Surrogate-model predictions

monoclinic HfO2 (P21/c), S_O-Ni_i complex | ML-estimated HSE06 (remark: shallow levels aren't counted) | +4/+2 level below the conduction band minimum 4.16 eV